## YAgO2 [P6_3/mmc, hexagonal], H in an interstitial position
ML-DD-RSH-CAM results
remark: further charges may be stable
(+/0) defect level above the top of the valence band: 3.14 eV

## ordered ZrSe0.5S1.5 [C2/m, monoclinic], P substituting for S
ML-r²SCAN+rVV10 with HSE06 band edges results
remark: further charges may be stable
(+/0) defect level above the top of the valence band: 0.36 eV